Approximate values: calculated results with some random noise added.

Within the approximate r²SCAN approximation, the upper bound on the migration barrier (in all three dimensions) for nitrogen diffusing interstitially in bulk 2H-WS2 (q = -1) takes the value about 3.7 eV.
Approximate r²SCAN puts the binding energy (positive if they attract) (Be_B(-1) + v_B(-1) → Be_B–v_B(-2)) for Be on B's site next to a vacancy of B in h-BN (P63/mmc) (remark: Be_B–v_B can rearrange into a lower defect; v_B can rearrange into a lower defect) at about -0.2 eV.
With exchange and correlation described by approximate r2SCAN+rVV10 with HSE06 band edges, the valence offset (film less substrate) for I-4 Cu2ZnSnSe4(100) on I-42m Ag2ZnSnS4(001) is 0.1 eV.
The predicted work of separation for NbIr3(110) on an yttrium monosilicide (111) substrate, using approximate r2SCAN+rVV10, is about 4.8 J/m².
Note that the approximate HSE06 with spin–orbit coupling hole barrier from the first layer into the second for the interface of GaAs0.375P0.25Sb0.375 with germanium on a (110) Ge substrate is 0.0 eV.
The approximate r2SCAN+rVV10 with HSE06 band edges data give the electron barrier from the lower sheet into the upper for WSeTe on ZrSSe (remark: unreliable, as it has next to no gap) as 1.59 eV.
Entry for Se migration by the vacancy mechanism in ZnS (F-43m, zinc-blende, on S's site, paired with a vacancy of S, charge 0) (remark: The r2SCAN search in 64 sites also met a path whose top is at only about 2.9 eV; The lowest form's or the saddle's largest moves, in the smaller cell and then in HSE06, add up to over 0.8 Å, so HSE06's value is less sure): approximate r²SCAN top of the highest hop in which the guest moves = 2.8 eV.
According to approximate HSE06, the binding energy (positive if they attract) (between neutral defects) for F on O's site next to a vacancy of O in anatase TiO2 (I41/amd) equals about -0.64 eV.
